These calculated values have been blurred a little, so none is exact

With approximate HSE06, we obtain for the Zr(Hf)–S(O) complex in monoclinic HfO2 (remark: S_O–Zr_Hf(+6) has rearranged away from the named sites; S_O–Zr_Hf(+6) may not be converged) a charge-state transition level (4+/6+) referenced to the VBM of 0.74 eV.